ML-r2SCAN+rVV10 predicts that I41/amd Sn (101)/F-43m BAs (111)B has an interface dipole Δ of -1.12 eV.
ML-r2SCAN+rVV10 gives Pm-3m Ca3BiN (110)/I-42d ZnSiAs2 (101) an interface dipole Δ of -2.21 eV.
ML-r2SCAN+rVV10 predicts that Pbcn Mo2C(111) on I-42d CuBSe2(110) has an interface dipole Δ of -0.50 eV.
ML-r2SCAN+rVV10 predicts that Fdd2 TiP2S6 (100)/Fm-3m Li2Te (111) has an interface dipole Δ of 0.57 eV.
ML-r2SCAN+rVV10 predicts that Pm-3m TmAu (110)/F-43m InSb (110), coincidence cell 2 has an interface dipole Δ of -0.64 eV.
ML-r2SCAN+rVV10 predicts that Fd-3m HfW2 (111)/Amm2 BaTiO3 (100) has an interface dipole Δ of 0.09 eV.
ML-r2SCAN+rVV10 gives Fm-3m Ag(100) on Pnma YScO3(100) an interface dipole Δ of 0.63 eV.
ML-r2SCAN+rVV10 gives I4/mmm BaO2(001) on R-3c NaNO3(0001) an interface dipole Δ of 0.19 eV.
ML-r2SCAN+rVV10 predicts that P63/mmc MoTe2(0001) on P42/mnm FeGa3(001) has an interface dipole Δ of 0.17 eV.
ML-r2SCAN+rVV10 predicts that I41/amd Sn (110)/Cmc21 K2S3 (100) has an interface dipole Δ of 0.11 eV.
ML-r2SCAN+rVV10 predicts that Fd-3m LaNi2 (100)/Fm-3m SrS (100) has an interface dipole Δ of 1.11 eV.
ML-r2SCAN+rVV10 predicts that P63/mmc MnSb(10-11) on Fd-3m Ge(110) has an interface dipole Δ of -1.35 eV.
ML-r2SCAN+rVV10 gives P63/mmc Tl(0001) on R-3c Y5Cl9(01-12), fit 2 an interface dipole Δ of 0.19 eV.
ML-r2SCAN+rVV10 gives F-43m CdTe (110)/F-43m ZnSe (100) an interface dipole Δ of -0.37 eV.
ML-r2SCAN+rVV10 predicts that Pm-3m PbTiO3 (100)/P63/mmc WS2 (0001) has an interface dipole Δ of 0.24 eV.
ML-r2SCAN+rVV10 predicts that Fm-3m Pt(110) on I4/mmm KrF2(101) has an interface dipole Δ of -1.44 eV.
ML-r2SCAN+rVV10 predicts that P-3m1 PtSe2 (0001)/Pnnm FeSe2 (001) has an interface dipole Δ of 0.18 eV.
ML-r2SCAN+rVV10 predicts that Cmce Ga (001)/R-3 Y6WO12 (01-12) has an interface dipole Δ of 1.79 eV.
ML-r2SCAN+rVV10 predicts that I4/mcm BaTe2 (112)/R-3m Bi2Te2Se (0001) has an interface dipole Δ of -0.26 eV.
ML-r2SCAN+rVV10 gives Fm-3m Au(110) on P63/mmc InGaO3(10-12) an interface dipole Δ of -0.74 eV.
ML-r2SCAN+rVV10 gives Pnma GeS (100)/P63/m Ba4Ta2O9 (0001) an interface dipole Δ of 1.15 eV.
ML-r2SCAN+rVV10 predicts that C2/c GdNbO4(110) on Cmc21 Sr2Nb2O7(010) has an interface dipole Δ of -0.65 eV.
ML-r2SCAN+rVV10 gives Pm-3m NdCd (110)/F-43m ZnTe (110) an interface dipole Δ of -0.65 eV.
ML-r2SCAN+rVV10 predicts that Pnma LaScO3(001) on P-3m1 MgO2H2(0001) has an interface dipole Δ of 1.92 eV.